Ir (001)/La2SiO5 (−101) (X1 oxyorthosilicate type) interface by ML-r²SCAN+rVV10 with HSE06 band edges => φBn 3.43 eV
Ag (001)/SnO2 (101) (rutile type) interface by ML-r²SCAN+rVV10 with HSE06 band edges => φBn -0.12 eV
V(110) on Li2CO3(001) (zabuyelite structure) by ML-r²SCAN+rVV10 with HSE06 band edges => φBn 2.58 eV
Ag(111) on YF3(001) (β-YF3 structure) by ML-r²SCAN+rVV10 with HSE06 band edges => φBn 4.49 eV
Ag (001)/SrMoO4 (112) (scheelite type) interface by ML-r²SCAN+rVV10 with HSE06 band edges => φBn 0.98 eV
Pb (111)/Y2O3 (110) (bixbyite type) interface by ML-r²SCAN+rVV10 with HSE06 band edges => φBn 2.36 eV
Cu (001)/Ga2O3 (010) (β-gallia structure) interface by ML-r²SCAN+rVV10 with HSE06 band edges => φBn 1.26 eV
Sb (0001)/ZrO2 (001) (baddeleyite structure) interface by ML-r²SCAN+rVV10 with HSE06 band edges => φBn 1.53 eV
Sb(0001) on Al2O3(01−12) (corundum structure) by ML-r²SCAN+rVV10 with HSE06 band edges => φBn 4.69 eV
CoAl(110) on Ta2O5(110) (B-type pentoxide structure) by ML-r²SCAN+rVV10 with HSE06 band edges => φBn 1.48 eV
Al3Sc (111)/La2O3 (0001) (A-type sesquioxide type) interface by ML-r²SCAN+rVV10 with HSE06 band edges => φBn 1.48 eV
Ir (111)/SrMoO4 (112) (scheelite type) interface by ML-r²SCAN+rVV10 with HSE06 band edges => φBn 1.56 eV
Al3Sc (111)/Zr-terminated CaZrO3 (010) (orthorhombic perovskite type) interface by ML-r²SCAN+rVV10 with HSE06 band edges => φBn 1.63 eV
Nb(110) on CdF2(111) (fluorite structure) by ML-r²SCAN+rVV10 with HSE06 band edges => φBn 0.17 eV
Pt3Sn (111)/ZrO2 (101) (tetragonal zirconia structure) interface by ML-r²SCAN+rVV10 with HSE06 band edges => φBn 2.18 eV
Pb (001)/SnO2-terminated BaSnO3 (001) (cubic perovskite type) interface by ML-r²SCAN+rVV10 with HSE06 band edges => φBn -0.16 eV
Ni (001)/MgWO4 (010) (wolframite type) interface by ML-r²SCAN+rVV10 with HSE06 band edges => φBn 0.74 eV
Sn (100)/LiCl (001) (rock salt type) interface by ML-r²SCAN+rVV10 with HSE06 band edges => φBn 4.02 eV
Pt3Sn(111) on NaTaO3(001) (orthorhombic perovskite structure) by ML-r²SCAN+rVV10 with HSE06 band edges => φBn 0.65 eV
Sn (100)/HfGeO4 (112) (scheelite type) interface by ML-r²SCAN+rVV10 with HSE06 band edges => φBn 2.85 eV
Sb(0001) on WO3(010) (monoclinic tungsten trioxide structure) by ML-r²SCAN+rVV10 with HSE06 band edges => φBn 0.17 eV
CoAl(110) on Y2O3(110) (bixbyite structure) by ML-r²SCAN+rVV10 with HSE06 band edges => φBn 2.26 eV
Rh(111) on CeO2(111) (fluorite structure) by ML-r²SCAN+rVV10 with HSE06 band edges => φBn 0.90 eV
Mo (110)/SiC (110) (zinc blende structure) interface by ML-r²SCAN+rVV10 with HSE06 band edges => φBn 0.55 eV